Estimates, from a fitted model

# ML-estimated enthalpy of formation ΔH_f [eV per atom]; ML-estimated mean atomic volume [Å³]; ML-estimated bulk modulus [GPa]; ML-estimated elastic modulus E [GPa]
Rb$_4$BiTe$_2$F$_{15}$ is -2.52, 18.0, 21.9, 28.1
ZnCr$_2$Te$_4$ is -0.47, 26, 57, 65
Sc$_{0.9}$Y$_{0.1}$PO$_4$ is -3.29, 11.1, 154, 190
Sc$_2$Zn is -0.35, 21, 70, 103
Br$_3$Lu is -2.12, 33, 17.7, 24.0
Al$_2$S$_4$Sr (Fddd) is -1.74, 23, 42.3, 62
Eu$_{0.98}$La$_{0.02}$O$_{0.96}$ is -3.16, 17.1, 109, 137
Ca(PI$_6$)I (P-1) is -0.63, 42, 10.4, 13.8
Eu$_2$Mo$_3$Bi$_6$O$_{21}$ is -2.01, 14.6, 75, 92
Ti$_{0.93}$Pt$_{1.07}$ is -0.87, 15.7, 200, 149
Eu$_{0.1}$Gd$_{0.9}$CoO$_{2.982}$ is -2.60, 10.7, 183, 234
Rb3NaW2O8 is -2.33, 18.5, 31.0, 38.4
TiCuO$_3$ (R-3) is -2.32, 10.6, 127, 160
Cs2Se is -1.32, 44, 13.8, 15.3
CaI$_2$(F$_2$O)$_2$ is -1.92, 17.0, 29.1, 38.5
Y$_2$Cu$_3$Se$_6$ is -1.11, 22, 59, 57
GeSeO$_4$ is -1.37, 13.6, 36.4, 65
NbTmS$_4$ (C2/c) is -1.55, 21, 77, 77
CdRh$_2$ (P6$_3$/mmc) is -0.02, 15.6, 170, 150
Sb$_{0.26}$Bi$_{0.74}$SI is -0.38, 30, 23.0, 29.9
KBCl4 (Pnma) is -1.58, 26, 10.6, 12.1
KPCl$_6$ is -1.13, 27, 11.0, 13.7
GeCl$_2$ (P-3m1) is -0.90, 26, 19.1, 23.1
Ta$_3$Se$_8$ is -0.77, 22, 48.9, 64
NbCr$_3$ is -0.01, 13.5, 221, 246
NaNbS is -1.03, 19.0, 65, 89
Sm$_2$Rh is -0.59, 26, 60, 42.2
Ca$_3$FeCl$_8$ is -2.32, 25, 27.6, 33.5
Ba$_3$Sn$_5$F$_{22}$ is -3.07, 15.4, 36.8, 50.0
SrNb$_4$O$_{11}$ is -2.99, 13.1, 161, 122
Ge3Mo2O9 (P63/m) is -1.91, 13.3, 55, 91
I$_3$Hg$_2$ is -0.33, 39, 13.7, 16.9